Estimated by a model fitted to DFT

Compound & Method & Interfacial work of separation [J/m2] \\
\hline
Na₂Te (111)/Nd₂O₃ (0001) interface & ML-predicted r²SCAN+rVV10 & 0.42 \\